ML estimates for materials that may not exist (not simulated directly).

Within ML-DFT-r2SCAN, TiFe2Ga5 [#139] is found to have a resistivity–mean free path product along the worst axis of 30.4 ×10⁻¹⁶ Ω m².
Ti3Rh2Ir [#123] was studied in ML-DFT-r2SCAN, where its resistivity–mean free path product along the worst axis equals 12.3 ×10⁻¹⁶ Ω m².